# Properties predicted by machine learning for known or invented materials

scandium(III) telluride (C2/m), Sc_Te–Te_Sc double antisite, charge: 0 by ML-r²SCAN+rVV10 -> formation energy of a close antisite pair 6.77 eV